Within ML-r²SCAN+U, Mn2Ta3VO12 (#7) is found to have an E(VB) − E(VB−1) in the spin channel of the valence-band maximum of 0.02 eV.
ZnNiP2S6 (Cc) was studied in ML-r²SCAN+rVV10, where its E(VB) − E(VB−1) in the spin channel of the valence-band maximum equals 0.03 eV.
Fr4Sc2Tl2FeF15 (#11) was studied in ML-r²SCAN+U, where its E(VB) − E(VB−1) in the spin channel of the valence-band maximum equals 0.05 eV.
Pu2Te4O11Br2 (#2) was studied in ML-r2SCAN meta-GGA, where its E(VB) − E(VB−1) in the spin channel of the valence-band maximum equals 0.04 eV.
Y4MgMn5Fe2O19 (Pnma) was studied in ML-r²SCAN+U, where its E(VB) − E(VB−1) in the spin channel of the valence-band maximum equals 0.01 eV.
Within ML-r²SCAN+U, Na2CuMnF8 (#12) is found to have an E(VB) − E(VB−1) in the spin channel of the valence-band maximum of 0.54 eV.
Within ML-r²SCAN+U+rVV10, CsHgFe2Br8 (#2) is found to have an E(VB) − E(VB−1) in the spin channel of the valence-band maximum of 0.14 eV.
K3ScNp2Se6 (#12) was studied in ML-r²SCAN+rVV10, where its E(VB) − E(VB−1) in the spin channel of the valence-band maximum equals 0.01 eV.
Within ML-r²SCAN+U, Zn2Co5Ge2As4O21 (P321) is found to have an E(VB) − E(VB−1) in the spin channel of the valence-band maximum of 0.01 eV.
Ag2PuO2Cl4 (#7) was studied in ML-r²SCAN+rVV10, where its E(VB) − E(VB−1) in the spin channel of the valence-band maximum equals 0.03 eV.
Within ML-r²SCAN+U, AgMo3O4(PO4)3 (#2) is found to have an E(VB) − E(VB−1) in the spin channel of the valence-band maximum of 0.04 eV.
Within ML-r²SCAN+U, Na2TiCrFeGe4O13 (#5) is found to have an E(VB) − E(VB−1) in the spin channel of the valence-band maximum of 0.47 eV.
Th2CoSiW2O11 (I41/amd) was studied in ML-r²SCAN+U, where its E(VB) − E(VB−1) in the spin channel of the valence-band maximum equals 0.01 eV.
AgPuH2Br8 (#2) was studied in ML-r²SCAN+rVV10, where its E(VB) − E(VB−1) in the spin channel of the valence-band maximum equals 0.08 eV.
MnGe4Se5 (#79) was studied in ML-r2SCAN meta-GGA, where its E(VB) − E(VB−1) in the spin channel of the valence-band maximum equals 0.07 eV.
Within ML-r²SCAN+U+rVV10, Ca3VCl8 (#166) is found to have an E(VB) − E(VB−1) in the spin channel of the valence-band maximum of 0.01 eV.